Note: every value here is a machine-learned estimate of the named method's result; none was calculated or measured. Some random noise has been added.

Next is an interface between YPt2 and Si (001) containing Sb occupying one Si site (remark: an idealized interface), where ML-estimated r2SCAN puts the minimum segregation energy (interface minus semiconductor interior, at the most favourable site) at -0.77 eV.
For reference, the ML-estimated r²SCAN+rVV10 relaxed film-substrate work of separation for the Au (111)/MoB (112) stack with C impurities at 8.7e14 cm⁻² between the layers (remark: this method has passed no lab check, and failed one on pairs that react) is 1.3 J m-2.
Our ML-estimated HSE06 estimate of the binding energy of the complex (> 0 is attractive) for neutral defects for the nitrogen-platinum pair (NAs–PtGa) in zinc-blende GaAs is -0.2 eV.
Estimated E_b (neutral pair from neutral constituents, positive if bound) for an interstitial Na atom neighboring an interstitial Pd atom (Na(i)–Pd(i)) in zinc-blende SiGe (chemically ordered alloy) (ML-estimated HSE06): about 1.1 eV.
With exchange and correlation described by ML-estimated r2SCAN, the relaxed work of separation (impurity left on the energetically preferred surface) for the NiAl (110)/baddeleyite-type HfO2 (111) junction incorporating S at a dose of 9.6e14 cm^-2 (remark: not checked against measurements) is about 0.22 J m-2.
